Ag8Nb8O40Ti7Zr (space group P2_1/m, monoclinic) by ML-DFT-r2SCAN -> isotopically pure average lattice thermal conductivity at room temperature (r2SCAN, BTE) 1.45 W/(m·K)
CoInSe4Zn2 (space group I-42m, tetragonal) by ML-DFT-r2SCAN -> isotopically pure average lattice thermal conductivity at room temperature (r2SCAN, BTE) 10.3 W/(m·K)
AlCrGaF6 (space group P21/c), at 300 K by ML-r²SCAN+U -> isotopically pure κ_ph 1.09 W/(m·K)
MgO6TiW (space group R3, rhombohedral), at T = 300 K by ML-DFT-r2SCAN -> isotopically pure κ_ph 6.1 W/(m·K)
CoO4Ta (space group I4_1md, tetragonal), at T = 300 K by ML-r²SCAN+U -> isotopically pure κ_ph 13.8 W/(m·K)
CaSn(PO4)2 (space group C2/c) by ML-DFT-r2SCAN -> isotopically pure average lattice thermal conductivity at room temperature (r2SCAN, BTE) 3.03 W/(m·K)
CsKTe5 (space group Cm), temperature: 300 by ML-r²SCAN+rVV10 -> isotopically pure average lattice thermal conductivity at room temperature (r2SCAN, BTE) 0.44 W/(m·K)
CaCl2 (space group Pnma), at 300 K by ML-DFT-r2SCAN -> isotopically pure κ_ph 1.58 W/(m·K)
ZnSiSb2 (space group I-42d) by ML-r²SCAN+rVV10 -> isotopically pure average lattice thermal conductivity at room temperature (r2SCAN, BTE) 22.8 W/(m·K)
Cs3LiCu4Ge4Se12 (space group P4cc), temperature: 300 by ML-DFT-r2SCAN -> isotopically pure average lattice thermal conductivity at room temperature (r2SCAN, BTE) 0.40 W/(m·K)
C12H12N2O5S (space group P-1, triclinic) by ML-DFT-r2SCAN -> isotopically pure average lattice thermal conductivity at room temperature (r2SCAN, BTE) 1.50 W/(m·K)
TlCuHfS3 (space group Cmcm), temperature: 300 by ML-DFT-r2SCAN -> isotopically pure average lattice thermal conductivity at room temperature (r2SCAN, BTE) 1.47 W/(m·K)
BrCuO4Y2 (space group P-6m2, hexagonal), at T = 300 K by ML-DFT-r2SCAN -> isotopically pure κ_ph 8.2 W/(m·K)
C11H18O3 (space group P2_1, monoclinic), at T = 300 K by ML-r²SCAN+rVV10 -> isotopically pure κ_ph 1.38 W/(m·K)
Ba4SnO6 (space group R-3m), at 300 K by ML-DFT-r2SCAN -> isotopically pure κ_ph 2.60 W/(m·K)
Ca7SnGe4Se12 (space group Pm), at 300 K by ML-r²SCAN+rVV10 -> isotopically pure κ_ph 1.85 W/(m·K)